Rough figures, taken from calculations and perturbed at random.

The approximate HSE06 binding energy Eb for neutral defects (isolated defects minus complex) for the Be-Cu pair (Be_{Ga}–Cu_{Ga}) in zinc-blende GaAs (F4̄3m) is about 0.1 eV.
The short answer is that the approximate HSE06 binding energy Eb for (Sn_{Hf}–Ta_{Hf})′′ formed from Sn_{Hf}′′ + Ta_{Hf}× (isolated defects minus complex) for the Sn-Ta pair (Sn_{Hf}–Ta_{Hf}) in monoclinic HfO₂ (remark: some electrons of Sn_Hf–Ta_Hf(-2) may be the host's own) is 0.1 eV.
Estimated ΔE relative to the closest pair (lowest found, q = -2, d = 4.56 Å) for the Ga-La pair (Ga_{Zr}–La_{Zr}) in monoclinic ZrO₂ (P2₁/c) (approximate r²SCAN): 0.34 eV.
Question: For P for Si in plane 5 (site 1, with 2 Ge and 2 Si as neighbours) at a contact of amorphous Ti0.50(Si,Ge)0.50 on Si0.5Ge0.5, sample 2, what is the E_seg relative to the bulk in approximate r2SCAN (Ansatz, unrelaxed)? Answer: about 0.16 eV.
Estimated binding energy Eb for (Nᵢ–Oᵢ)• formed from Nᵢ• + Oᵢ× (isolated defects minus complex) for interstitial N next to interstitial O in diamond cubic Si (Fd-3m) (approximate r²SCAN): 1.17 eV.
Approximate r2SCAN+rVV10 with HSE06 band edges valence band discontinuity ΔEv (positive if higher in BeS) for beryllium sulfide (110)/Ba₂BiSbO₆(112̄0): 0.86 eV.
Within the approximate r²SCAN approximation, the E(impurity at interface) − E(impurity in bulk Si) for Se substituting for Ge or Si at the Ge/Si(110) heterointerface (1.59×10¹⁴ per cm²) takes the value -0.10 eV.
[approximate HSE06] The binding energy Eb for EF at the VBM (isolated defects minus complex) for the Ge-vacancy pair (Ge_{Si}–V_{O}) in alpha-quartz SiO₂ (P3₂21) (remark: Ge_Si–v_O(+2) may not be converged) is 0.44 eV.
For the (2-/3-) CTL above the VBM for the Cl-vacancy pair (Cl_{Se}–V_{W}) in 2H-WSe₂ (remark: Cl_Se–v_W(-3) may not be converged; at or just beyond a band edge in HSE06), the approximate HSE06 value is about 1.38 eV.
